crystal	symmetry	method	plasma energy ħω_p [eV]
orthorhombic Al5Ge3C8	Cmcm	ML-r2SCAN meta-GGA	3.1